amorphous Zn64Ge32Ga4 oxide by ML-r2SCAN+rVV10 (remark: a learned potential made the glass) -> energy of formation from the elements -1.67 eV/atom